Machine-learning estimates (not first-principles results)

formula  space group  case  method  remark  result
Mg2Sb2Te5  P-3m1  Mg–Sb antisite pair, charge: 0  ML-r2SCAN+rVV10  -  energy to exchange two nearby atoms 0.1 eV
La6CuPN2  Cmcm  -  ML-r2SCAN+rVV10  -  estimated band gap 0.0 eV
NaLi2Al3Sb2Se2Br2  P3m1  -  ML-r2SCAN+rVV10  -  bulk modulus 31 GPa
amorphous Sb42Ti31Mg27 oxide  -  -  ML-DFT-r2SCAN  a learned potential made the glass  formation energy -2.5 eV/atom
SrCaCu2Ge2  P6_3/mmc  -  ML-DFT-r2SCAN  -  phonon-limited resistivity at 300 K 26 μΩ cm
Cs2PtH6(110) slab  Fm-3m  from the bulk band edges  ML-DFT-r2SCAN  -  ionization energy 5.7 eV
Cs2PtC2(10-10)/rubidium sulfide (110) heterojunction  -  -  ML-r2SCAN+rVV10 with HSE06 band edges  -  valence offset (film less substrate) 1.6 eV
Y3Pt2Au3  Cmcm  -  ML-DFT-r2SCAN  -  plasma frequency 3.2 eV
Zr2SnO6  P42/mnm  -  ML-DFT-r2SCAN  -  hole mass 1.8 m_e
MoO3  P6_322  -  ML-DFT-r2SCAN  -  electronic permittivity 7.6
LaGa2(0001) on top of tungsten trioxide (001)  -  -  ML-r2SCAN+rVV10 with HSE06 band edges  this method failed a lab check  electron barrier -1.1 eV
KPrO2(0001)/Bi2Te2Se(0001) heterojunction  -  -  ML-r2SCAN+rVV10 with HSE06 band edges  4f levels left out  valence offset (film less substrate) 0.4 eV
LiMgPS4  I-4  -  ML-G0W0 with spin-orbit coupling  -  estimated band gap 4.9 eV
AgInSe2  I-42d  point defect N_Se  ML-r2SCAN+rVV10 with HSE06 band edges  further charges may be stable  transition level above valence band (0/-1) 0.1 eV
CsWO3  Pm-3m  (111) surface  ML-r2SCAN+rVV10  -  surface energy 1.0 J/m2
TaRuIrPt  Pmmm  -  ML-DFT-r2SCAN  -  shear modulus 197 GPa
β-(Al0.625Ga0.375)2O3/β-Al0.25In0.5Ga1.25O3 heterojunction (substrate: β-Al0.25Ga1.75O3(010))  -  -  an ML model of a dielectric-dependent hybrid+SOC  this method failed a lab check  hole barrier from the first layer into the second -0.2 eV
InGaAs (In content 81.25%)/InGaP (In content 93.75%) heterojunction (substrate: In0.25Ga0.75As(001))  -  -  ML-HSE06+SOC  this method failed a lab check  electron barrier from the first layer into the second 0.4 eV
BaBi2W3O9(TeO3)  P2_13  -  ML-DFT-r2SCAN  -  estimated band gap 3.0 eV
LaZn5(10-10) on an indium fluoride (01-12) substrate  -  -  ML-r2SCAN+rVV10  this method failed a lab check  work of separation 2.3 J/m²
hafnium oxide with an Ir3Mo metal gate, with 7 interfacial O atoms per nm²  -  -  ML-DFT-r2SCAN  a learned potential made the glass  unrelaxed work of separation 2.5 J/m²
BaBe3S4  R3m  migration of the S interstitial, path: the easiest  ML-HSE06 on a learned potential's paths  -  migration barrier 0.5 eV
scandium trialuminide (111)/anatase-type titanium dioxide (101) interface  -  -  ML-r2SCAN+rVV10 with HSE06 band edges  -  electron barrier 0.0 eV
BiTe2 bilayer  -  -  ML-r2SCAN+rVV10  this method failed a lab check  work of separation 0.35 J/m²